Estimates for ideal, clean interfaces

When R-3m NaRhO2(10-14) on Fmmm Cs2P3(001) is calculated with ML-r²SCAN+rVV10, the work of separation is 0.28 J/m².